formula & space group & system & method & remark & result \\
\hline
AgGeO5Sb & C2/c, no. 15 & vanadium replacing antimony & ML-r²SCAN with HSE06 band edges & further charges may be stable & (0/-1) thermodynamic transition level above the valence band edge 1.62 eV \\
C13H6S12 & P-1, no. 2 & - & ML-r²SCAN+rVV10 & - & hole mass 3.9 mₑ \\